Surrogate-model predictions

HfO2 (Pca21), iron on the hafnium site paired with lithium in an interstitial position by ML-HSE06 (remark: shallow levels aren't counted) -> transition level above valence band (+1/0) 1.11 eV